Calculated results with some random noise added

We ran approximate HSE06 on Ca on Ga's site next to interstitial F in wurtzite GaN (space group P63mc) (remark: Ca_Ga–F_i(0) can rearrange into a lower defect; Ca_Ga–F_i can rearrange into a lower defect; F_i can rearrange into a lower defect) and found that its E_b for neutral pair from neutral constituents (energy released on pairing) is 1.02 eV.